{"compound": "trigonal BaNaAsSe3", "space_group": "#147", "method": "ML-r2SCAN shifted to the HSE06 gap", "refractive index at 589 nm": 2.62}
{"compound": "tetragonal NbYSr2O6", "space_group": "#87", "method": "ML-r2SCAN shifted to the HSE06 gap", "refractive index at 589 nm": 2.05}